Estimated by a model fitted to DFT

Compound  Method  Work of separation [J/m²]
orthorhombic HfSi(001)/body-centered cubic Mo(110) interface  estimated r2SCAN+rVV10  4